Values estimated by a neural network (not simulated directly):

Task: estimate the ML-r2SCAN and r2SCAN+rVV10 result for AlIn7As8 (F-43m).
Answer: static dielectric constant 14.7

Q: What does ML-DFT-r2SCAN give for Ba2O2F2 (C2/m)?
A: The static dielectric constant is 9.3.

Q: What does ML-DFT-r2SCAN give for RbLaMo2O8 (P4/nnc)?
A: The static dielectric constant is 9.6.

Q: What does ML-DFT-r2SCAN give for Al2BaO4 (Pnma)?
A: The static dielectric constant is 14.4.

Task: estimate the ML-r2SCAN and r2SCAN+rVV10 result for NaKI2 (R3).
Answer: static dielectric constant 5.84

Q: What does ML-r2SCAN and r2SCAN+rVV10 give for CuBaAs (P2_13)?
A: The static dielectric constant is 20.9.

Q: What does ML-DFT-r2SCAN give for Sn12Ge11TeO48 (P-1)?
A: The static dielectric constant is 14.8.

Task: estimate the ML-DFT-r2SCAN result for Gd(SO3)F (P21/m).
Answer: static dielectric constant 7.8

Q: What does ML-r2SCAN and r2SCAN+rVV10 give for Rb2Se (Pnma)?
A: The static dielectric constant is 7.7.

Task: estimate the ML-DFT-r2SCAN result for YBiS3 (P-3m1).
Answer: static dielectric constant 26.5

Task: estimate the ML-DFT-r2SCAN result for PtCaSr3O6 (R-3c).
Answer: static dielectric constant 12.3

Task: estimate the ML-DFT-r2SCAN result for SnK2P2O7 (P2_1/c).
Answer: static dielectric constant 8.4